Machine-learning estimates, not calculations

At the ML-estimated r2SCAN level, vacancy-mediated tungsten diffusion in ZnTe in F-43m (zinc-blende, on Zn's site, paired with a vacancy of Zn, charge -1) shows a kinetic barrier to long-range diffusion of 1.74 eV. According to ML-predicted r2SCAN, substitutional W on the Al sublattice diffusing with a Al vacancy carrying total charge -3 in Al2O3 in R-3c (corundum) has a migration barrier of 2.82 eV. According to ML-predicted r2SCAN, the Pd_Ge–V_Ge complex in charge state -2 in Ge (diamond-cubic) has an energy barrier for diffusion (excluding formation) of 1.06 eV. According to ML-predicted HSE06, interstitially diffusing Fe carrying total charge +2 in HfO2 (polar orthorhombic) has a migration enthalpy of 2.78 eV. According to ML-predicted HSE06, Cd_Si–V_Si pair in the +1 charge state in SiC (4H) has a migration energy of 5.27 eV. According to ML-estimated r2SCAN, Ag_Nb bound to a nearest-neighbour Nb vacancy in bcc Nb has a migration barrier of 1.07 eV. At the estimated r2SCAN level, diffusing S interstitials carrying total charge +1 in GaAs in F-43m (zinc-blende) shows a rate-limiting migration barrier of 1.02 eV. According to ML-predicted r2SCAN, H interstitial in NiSi in Pnma (orthorhombic) has a migration barrier of 0.53 eV. According to ML-estimated r2SCAN, interstitially diffusing Bi [+2] in β-Si3N4 has a rate-limiting migration barrier of 0.42 eV. According to estimated r2SCAN, migration of interstitial titanium in ZnS in F-43m (zinc-blende, charge +2) has an energy barrier for diffusion (excluding formation) of 1.21 eV. At the ML-predicted HSE06 level, Te on the O site paired with a O vacancy with charge +2 in MgO (rock-salt) shows a kinetic barrier to long-range diffusion of 3.26 eV. According to ML-r2SCAN, C migration by the vacancy mechanism in ZrO2 in P42/nmc (tetragonal, on Zr's site, paired with a vacancy of Zr, charge -4) has a rate-limiting migration barrier of 3.25 eV. At the estimated r2SCAN level, migration of interstitial titanium in BeO in P63mc (wurtzite, charge +2) shows a rate-limiting migration barrier of 1.54 eV. According to surrogate r2SCAN, N hopping via vacancies in SiO2 in P3221 (α-quartz, on O's site, paired with a vacancy of O, charge 0) has a migration barrier of 4.48 eV. At the ML-HSE06 level, the +2 state of interstitial Ge atoms in Y2O3 in Ia-3 (bixbyite) shows a migration barrier of 1.56 eV. According to ML-estimated HSE06, the Cu_Ga–V_Ga complex carrying total charge -2 in GaSb in F-43m (zinc-blende) has an activation energy for migration of 1.6 eV.